Estimated by a model fitted to DFT

[ML-r2SCAN+rVV10] V3Si(100) deposited on K2MgH4(001) (remark: this method failed a lab check: work of separation): ideal work of separation (W_sep) = 0.78 J/m²
[ML-r2SCAN+rVV10] ZrPtGe(100) deposited on Ta2Ni(101): ideal work of separation (W_sep) = 3.99 J/m²
[ML-r2SCAN+rVV10] YH2(111) deposited on GaSb(100) (remark: this method failed a lab check: work of separation): ideal work of separation (W_sep) = 1.25 J/m²
[ML-r2SCAN+rVV10] Rb2CaH4(001) deposited on MgCl2(0001): ideal work of separation (W_sep) = 0.14 J/m²
[ML-r2SCAN+rVV10] CuZn(110) in contact with corundum-type Al2O3(01−12) (remark: this method failed a lab check: a work of adhesion's change between two substrates): separation work = 0.97 J/m²
[ML-r2SCAN+rVV10] Co(0001) in contact with VSi-terminated V3Si(001) (remark: this method has passed no lab check, and failed one on pairs that react): separation work = 4.69 J/m²
[ML-r2SCAN+rVV10] VB(010) deposited on Zr(10-10): ideal work of separation (W_sep) = 4.66 J/m²
[ML-r2SCAN+rVV10] Ir(100) deposited on AlF3(01-12) (remark: this method failed a lab check: work of separation): ideal work of separation (W_sep) = 0.42 J/m²
[ML-r2SCAN+rVV10] KNbO3(100) deposited on SrHfO3(101): ideal work of separation (W_sep) = 1.12 J/m²
[ML-r2SCAN+rVV10] TiAl(101) in contact with MoSi-terminated Mo3Si(001) (remark: this method has passed no lab check, and failed one on pairs that react): separation work = 3.8 J/m²
[ML-r2SCAN+rVV10] P63/mmc NiSb(10-11) on Im-3m Ta(110): ideal work of separation (W_sep) = 3.53 J/m²
[ML-r2SCAN+rVV10] Fm-3m LaS(100) on I4/mmm Ba4Sb2O(001) (remark: this method failed a lab check: work of separation): ideal work of separation (W_sep) = 0.53 J/m²